These calculated values have been blurred a little, so none is exact.

Based on approximate HSE06, the binding energy (positive if they attract) (between neutral defects) for B_Si–V_C in 3C-silicon carbide is estimated at 3.26 eV.
Next is P_Te–H_i in zinc blende cadmium telluride, where approximate HSE06 puts the binding energy (positive if they attract) (between neutral defects) at 2.46 eV.
[approximate r2SCAN] The transition level above valence band (+2/0) for As_Si–P_Si in alpha-quartz silica (P3_221) (remark: the host may rearrange around As_Si–P_Si(0)) is 1.61 eV.
The value we adopt for the approximate r2SCAN top of the highest hop in which the guest moves of As migration by the vacancy mechanism in Si2N2O (Cmc21, orthorhombic, on N's site, paired with a vacancy of N, charge +1) (remark: The program warned of excitonic_instability at the lowest form or on the highest hop, so an electronic state may not be the lowest; At the highest saddle the closed shell isn't the lowest electronic state) is 4.04 eV.
For a system consisting of V_Ti-mediated Pt_Ti diffusion in hcp titanium, the approximate r2SCAN vacancy formation energy is 2.46 eV.
The entry for the CdSe0.0625Te0.9375/Hg0.125Cd0.875S0.125Te0.875 heterojunction, pseudomorphic on CdTe(001) records the approximate HSE06 + SOC hole barrier from the first layer into the second as -0.02 eV.
